Estimates, from a fitted model

# ML-estimated elastic stiffness constant C44 [GPa]; ML-estimated enthalpy of formation [eV/atom]; ML-estimated Young's modulus [gigapascals]; ML-estimated Debye θ [K]
Mn3Al2Ge3O12, 90 -2.44 210 610
ScBr3, 6.5 -1.99 26 170
CuCoNi, 90 0.00 180 410
trigonal Cu(HSe)2 (P-3m1), 11 -0.13 31 210
Mg5Te7Hg2, 13 -0.78 35 170
Tl3SbSe3, 9 -0.35 17 110
MnCu2Sb, 49 -0.06 75 230
Ge0.08Li0.92, 11 -0.08 16 330
Nb0.05Hf0.95C0.96, 180 -1.08 440 560
RbYF4, 20 -3.99 58 310
Ge3Ni, 50 -0.15 140 360
Fe0.15Mn0.85, 110 -0.04 180 420
Mn2.04Si1.96, 120 -0.35 270 660
CeMg5Co, 33 -0.11 69 310
Hf2O, 120 -1.94 250 370
Er2Co3Cl3O2F5, 23 -2.64 75 290
Bi7Mo3, 23 0.13 67 160
CeCo4Si8, 110 -0.54 250 570
K5Pd2F13, 14 -2.36 36 260
AgH, 23 0.19 52 230
K0.4Rb0.6I, 3.2 -1.70 13 110
Fe1.47Ti1.53O4, 55 -2.55 170 520
cubic Ag0.54Te0.46 (Pm-3m), 11 -0.09 30 140
Ag0.9Au0.1, 49 -0.02 90 220
CCo2PrZr2, 42 -0.49 130 310
Ca3CoAs6Pd6, 34 -0.74 90 260
Ti0.82Al0.18N, 190 -1.73 460 880
Mo5GeB2, 160 -0.36 360 480
PCa, 36 -1.23 80 410
Na2HfF6, 26 -3.67 61 340
Er2Co3H12, 45 -0.31 130 440
Cs2Ba2CaF8, 16 -3.78 49 250